ML-r²SCAN+rVV10 with HSE06 band edges predicts that Pnma Ca2Si (100) on a Fd-3m Ge (111) substrate has a valence-band edge of Ca2Si above that of Ge of -0.27 eV.
ML-r²SCAN+rVV10 predicts that CsRaMgPH2 [P-1] has a formation energy from the elements of -0.63 eV per atom.
ML-RPBE predicts that HfCr3Al2C2 (0001) [P3m1] has a RPBE ΔE_ads(*C) of 1.23 eV.
ML-r²SCAN+U gives Mo(SO4)S [P4/nmm] an estimated band-gap energy of 0.32 eV.
an ML model of a dielectric-dependent hybrid + SOC predicts that the PbSnO3/NaTaO3 heterojunction on a (001) SrTiO3 substrate (remark: this method failed a lab check) has a valence-band edge of PbSnO3 above that of NaTaO3 of 0.88 eV.
ML-r²SCAN+rVV10 gives a dilute Sn solute in Mn [Cmce] a solution energy E_sol (elemental solute reference) of -0.05 eV.
ML-DFT-r2SCAN predicts that TaPt3 on InAs(001) has a specific interface energy γ_i of 1.02 J/m².
an ML model of the study of a defect (r²SCAN, against HSE06's band edges) predicts that a N atom occupying a S lattice site (N_{S}) in Mg2ZnS3 [Cc] (remark: further charges may be stable) has a ΔE_f of the defect at midgap under optimal growth conditions for its formation of 1.79 eV.
ML-DFT-r2SCAN gives ScNi3 [Pm-3m] an average linear thermal expansion coefficient at 300 K of 11.7 10⁻⁶/K.
ML-r²SCAN with HSE06 band edges gives a Zr atom occupying an Y lattice site (Zr_{Y}) in Y2Ge2O7 [Fd-3m] (remark: further charges may be stable) an acceptor level (0/-) above E_v of 5.02 eV.
ML-r²SCAN+U predicts that Co3PdO8 [P1] has an estimated band-gap energy of 1.01 eV.
ML-DFT-r2SCAN gives LiMoNO6 [Cmm2] a r2SCAN high-frequency relative permittivity of 3.14.
ML-r²SCAN with HSE06 band edges gives Re2P on Ge(110) (remark: this method failed a lab check) an electron injection barrier of 0.52 eV.
ML-r²SCAN+D3 predicts that amorphous Si12Ge11Te77 (remark: a learned potential made the glass) has a formation energy E_f of 0.06 eV per atom.
ML-DFT-r2SCAN gives Ti4WMnInGa [Pmm2] a B_0 of 125 GPa.
ML-r²SCAN+U predicts that a neutral vacancy on the Fe sublattice (V_{Fe}) in ZnFeZr2O6 [P1] (at the Fe-rich extreme) has an E_f of 2.07 eV.
ML-DFT-r2SCAN gives BaPa2Cu2Ge2 [R-3m] a B_0 of 70 GPa.
ML-DFT-r2SCAN gives In12OsWO24 [R-3] (remark: without LO-TO splitting) a highest-frequency Γ mode without LO–TO splitting of 790 cm-1.
ML-DFT-r2SCAN predicts that Au2CdSiTe3Se [Cm] has an ε_s of 13.9.
ML-r²SCAN+rVV10 gives Li3B2 [P4/mmm] a shear modulus of elasticity of 30.8 GPa.
an ML model of the study of adsorption in HSE06+D4 (starting from r²SCAN+rVV10's structures) gives Ti5F4 (301) [I4/mmm] an adsorption energy of sulfur from HSE06 with the D4 dispersion correction of -3.36 eV.
ML-r²SCAN+rVV10 predicts that monolayer PdSe2 on Re(0001) has an unrelaxed work of adhesion of 4.02 J/m².
ML-r²SCAN+rVV10 gives monolayer WS2 on Ag(100) an unrelaxed work of adhesion of 0.68 J/m².
an ML model of a dielectric-dependent hybrid + SOC predicts that KNbO3/BiLuO3 on BaSnO3(001) (remark: this method failed a lab check) has a valence-band edge of KNbO3 above that of BiLuO3 of -0.60 eV.
ML-r²SCAN+U+rVV10 gives ZnNiF6 (0001) [R-3] an ionization potential (IP) of 9.68 eV.
ML-DFT-r2SCAN predicts that non-crystalline Mg0.53Si0.34Ti0.07Ta0.06O1.5 (remark: a learned potential made the glass) has a formation energy E_f of -2.96 eV per atom.
ML-DFT-r2SCAN predicts that Y5Pd2Bi [I4/mcm] has a B_0 of 64 GPa.
ML-DFT-HSE06 predicts that a La atom occupying an O lattice site (La_{O}) in LuTaO4 [P2/c] (remark: further charges may be stable) has a donor level (+/0) above E_v of 4.17 eV.
ML-r²SCAN+rVV10 gives non-crystalline Si0.63P0.23Y0.14O2.045 (remark: a learned potential made the glass) an elastic modulus (E) of 63 GPa.
an ML model of a dielectric-dependent hybrid + SOC predicts that the β-AlIn0.5Ga0.5O3/β-In0.25Ga1.75O3 heterojunction on a (010) β-Al0.5In0.25Ga1.25O3 substrate (remark: this method failed a lab check) has a conduction-band edge of β-In0.25Ga1.75O3 above that of β-AlIn0.5Ga0.5O3 of -0.27 eV.
ML-DFT-r2SCAN predicts that BeGeN2 (010) [Pna21] has an ionization potential (IP) of 6.23 eV.
ML-r²SCAN+rVV10 with HSE06 band edges gives single-layer PdS2 in contact with Ir (110) (remark: this method failed a lab check) an electron injection barrier of 0.84 eV.